Estimates from a network trained on simulations (not first-principles results).

compound; space group; theory; formation energy [eV per atom]
Mn2CBr2; R-3m, No. 166; ML-r2SCAN+rVV10; -0.54
TiMnAl; Amm2, No. 38; ML-DFT (r2SCAN); -0.31
ZnFe2SI2Cl3; Fmm2, No. 42; ML-DFT (r2SCAN); -0.82
Sc6Mg5In; Cmmm; ML-DFT (r2SCAN); -0.14
LiYMo3W3Se8; P-1; ML-hybrid DFT (HSE06); -0.84
BaIr2BP; I4mm, No. 107; ML-DFT (r2SCAN); -0.84
Ag5AuCd4; P-1, No. 2; ML-DFT (r2SCAN); -0.07
K2ThTe3; P-3m1, No. 164; ML-r2SCAN+rVV10; -1.48
BaBi3O4SeI; Pmn21; ML-DFT (r2SCAN); -1.52
Cs2RbMn3P3O14; Pm, No. 6; ML-r2SCAN+U; -2.39
AuSn2Se4; R-3m; ML-r2SCAN+rVV10; -0.31
Y2Se2S; Cmc21; ML-r2SCAN+rVV10; -2.24
Ba2Bi; I-42d, No. 122; ML-DFT (r2SCAN); -0.99
AlCdInIrRh8; C2/m, No. 12; ML-DFT (r2SCAN); -0.23
MoPd4Sn; Pmmm, No. 47; ML-DFT (r2SCAN); -0.23
Hf6Ti3Ni4Rh4O25; C2, No. 5; ML-r2SCAN+U; -2.61
ScNi4Zn; F-43m, No. 216; ML-DFT (r2SCAN); -0.37
Ta4Nb2Ag3Mo18C7; P4/nmm; ML-DFT (r2SCAN); -0.20
La2Dy2TiO9; P-1, No. 2; ML-DFT (r2SCAN); -3.44
SrBeN; R3m, No. 160; ML-DFT (r2SCAN); -0.85
C14H19NpO4S; P2_1, No. 4; ML-r2SCAN+rVV10; -0.37
Eu2FeSn6Ru; P-62m, No. 189; ML-r2SCAN+rVV10; -0.34
Na6HfAl2SeS9; Aea2, No. 41; ML-DFT (r2SCAN); -1.33
Ga3P4; P1; ML-r2SCAN+rVV10; -0.33
CuCo4O5; P-1, No. 2; ML-DFT (r2SCAN); -1.08
CeGaO3; Pnma; ML-r2SCAN+U; -3.05
HfTi7Ga8Ni4; Fmm2, No. 42; ML-DFT (r2SCAN); -0.53
NiNb2O6; P-1; ML-r2SCAN+U+rVV10; -2.56
CrRh5P; P4/mmm, No. 123; ML-DFT (r2SCAN); -0.34
Pu2NiPt; Pmc2_1, No. 26; ML-DFT (r2SCAN); -0.66
La6Au2N; P2_1/c, No. 14; ML-DFT (r2SCAN); -0.77
Sc12Nb8C19; R3m, No. 160; ML-DFT (r2SCAN); -0.68